{"compound": "AgHMn2O9P2", "space_group": "No. 11", "method": "ML-r²SCAN+U", "remark": "without LO-TO splitting", "ω_max(Γ) [1/cm]": 3155}